Predictions of a model fitted to DFT for possibly hypothetical materials

Yb7YSn7Rh8Au (P-62m) by ML-r²SCAN => unscreened plasma frequency 2.0 eV
Rb2Ba3MgH10 (C2/m) by ML-r²SCAN => estimated E_gap 2.8 eV
Na3Ti4O8 (C2/m) by ML-r2SCAN+U => hole eff. mass 5 m_e
amorphous Ge41S9Se50 by an ML model of a learned potential => density 4.3 g cm⁻³
YNi2Rh3 (P6/mmm) by ML-r²SCAN => unscreened plasma frequency 4.9 eV
GaP/In0.625Ga0.375P heterojunction, strained to GaP (110) by ML-HSE06 with spin–orbit coupling (remark: this method failed a lab check) => valence band offset Ev(GaP) − Ev(In0.625Ga0.375P) -0.4 eV
AgNb0.5Sb0.5O3/PbHfO3 heterojunction, strained to SrTiO3 (001) by an ML model of a dielectric-dependent hybrid with spin–orbit coupling (remark: this method failed a lab check) => conduction band offset Ec(PbHfO3) − Ec(AgNb0.5Sb0.5O3) 0.3 eV
Bi2TeSe (P-6m2), (10-15)-oriented surface by ML-r2SCAN+rVV10 => surface energy σ 0.3 J m-2
Ba4Bi3 (I-43d), (310)-oriented surface by an ML model of the study of adsorption in HSE06+D4 (starting from r2SCAN+rVV10's structures) => H adsorption energy (HSE06+D4) 0.0 eV
Cr2SnSb (P-6m2) by ML-r2SCAN+rVV10 => E_f 0.0 eV atom⁻¹
La2Pd2Li (P4/mbm), (110)-oriented surface by an ML model of the study of adsorption in HSE06+D4 (starting from r2SCAN's structures) => N adsorption energy (HSE06+D4) -1.6 eV
ErGa3 on Ge(110) by ML-r2SCAN with HSE06 band edges (remark: this method failed a lab check; 4f levels left out) => Schottky barrier to the conduction band 0.5 eV